Estimates from a network trained on simulations for real and hypothetical materials (not simulated directly)

Crystal & Theory & Remark & Result \\
\hline
amorphous Sc$_{0.44}$La$_{0.42}$Ta$_{0.14}$O$_{1.64}$ & ML-r2SCAN & a learned potential made the glass & estimated gap with tail states 3.98 eV \\
amorphous Sb38Si18S44 & ML-HSE06 & a learned potential made the glass & estimated gap without tail states 1.97 eV \\
amorphous Te$_{0.82}$As$_{0.13}$Si$_{0.05}$ & ML-HSE06 & a learned potential made the glass & estimated gap without tail states 1.24 eV \\
amorphous Te$_{0.43}$Se$_{0.32}$Ir$_{0.17}$Ge$_{0.08}$ & ML-HSE06 & a learned potential made the glass & estimated gap without tail states 1.69 eV \\
amorphous Al$_{0.45}$Y$_{0.31}$Si$_{0.24}$O$_{1.62}$ & ML-HSE06 & a learned potential made the glass & estimated gap with tail states 5.50 eV \\
amorphous Te$_{0.72}$Sb$_{0.28}$ & ML-r2SCAN+D3 & a learned potential made the glass & estimated gap without tail states 0.85 eV \\
amorphous Al$_{0.44}$Mg$_{0.28}$Si$_{0.18}$Ta$_{0.1}$O$_{1.55}$ & ML-r2SCAN & a learned potential made the glass & estimated gap with tail states 4.14 eV \\
amorphous Te$_{0.67}$Si$_{0.12}$As$_{0.11}$Sb$_{0.1}$ & ML-r2SCAN+D3 & a learned potential made the glass & estimated gap without tail states 1.05 eV \\
amorphous Sr44As41Ta15 oxide & ML-HSE06 & a learned potential made the glass & estimated gap with tail states 4.83 eV \\
amorphous (Al₂O₃)₀.₂₀₈(GeO₂)₀.₃₃₆(TiO₂)₀.₃₂₂(La₂O₃)₀.₁₃₄ & ML-HSE06 & a learned potential made the glass & estimated gap with tail states 4.77 eV \\
amorphous Ge42Sb14S44 & ML-r2SCAN+D3 & a learned potential made the glass & estimated gap without tail states 1.39 eV \\
amorphous Mg$_{0.52}$Si$_{0.42}$Y$_{0.06}$O$_{1.45}$ & ML-r2SCAN & a learned potential made the glass & estimated gap with tail states 4.29 eV \\
amorphous S$_{0.4}$Te$_{0.27}$Si$_{0.22}$Se$_{0.07}$Ga$_{0.04}$ & ML-HSE06 & a learned potential made the glass & estimated gap without tail states 2.17 eV \\
amorphous Si28S72 & ML-HSE06 & a learned potential made the glass & estimated gap without tail states 3.84 eV \\
amorphous Sb9Si6Ga3Se82 & ML-r2SCAN+D3 & a learned potential made the glass & estimated gap without tail states 1.40 eV \\
amorphous silicon magnesium oxynitride (Si$_{0.89}$Mg$_{0.11}$O$_{1.15}$N$_{0.493}$) & ML-HSE06 & a learned potential made the glass & estimated gap with tail states 4.63 eV \\
amorphous silicon lanthanum aluminum oxynitride (Si$_{0.44}$La$_{0.31}$Al$_{0.25}$O$_{1.382}$N$_{0.225}$) & ML-r2SCAN & a learned potential made the glass & estimated gap with tail states 3.57 eV \\
amorphous S$_{0.57}$Se$_{0.28}$Ga$_{0.12}$Si$_{0.03}$ & ML-r2SCAN+D3 & a learned potential made the glass & estimated gap without tail states 1.56 eV \\
amorphous silicon magnesium oxynitride (Si$_{0.76}$Mg$_{0.24}$O$_{1.415}$N$_{0.23}$) & ML-r2SCAN & a learned potential made the glass & estimated gap with tail states 3.78 eV \\
amorphous Si$_{0.46}$Mg$_{0.36}$La$_{0.18}$O$_{1.55}$ & ML-HSE06 & a learned potential made the glass & estimated gap with tail states 5.59 eV \\
amorphous aluminum silicon yttrium oxynitride (Al$_{0.45}$Si$_{0.43}$Y$_{0.12}$O$_{1.541}$N$_{0.116}$) & ML-r2SCAN & a learned potential made the glass & estimated gap with tail states 3.95 eV \\
amorphous As70Mg30 oxynitride with 8% N & ML-r2SCAN & a learned potential made the glass & estimated gap with tail states 3.01 eV \\
amorphous S$_{0.76}$Al$_{0.24}$ & ML-r2SCAN+D3 & a learned potential made the glass & estimated gap without tail states 2.16 eV \\
amorphous Si$_{0.54}$La$_{0.39}$Ti$_{0.07}$O$_{1.81}$ & ML-HSE06 & a learned potential made the glass & estimated gap with tail states 5.12 eV \\